{"compound": "Ga2Te3", "space_group": "Cc", "system": "I_{Te}", "method": "ML-r2SCAN+rVV10 with HSE06 band edges", "remark": "further charges may be stable", "transition level below conduction band (0/-1) [eV]": 0.25}
{"compound": "BaSiAg2Se2SO", "space_group": "P-1", "method": "ML-r2SCAN and r2SCAN+rVV10", "refractive index": 2.37}
{"compound": "Ga7S10", "space_group": "R32", "system": "temp. 300 K", "method": "ML-r2SCAN+rVV10", "median speed (heat carriers) [km/s]": 2.36}
{"compound": "MgSc2SnO6", "space_group": "R3", "method": "ML-DFT (r2SCAN)", "predicted least direct gap with spin-orbit coupling [eV]": 4.64}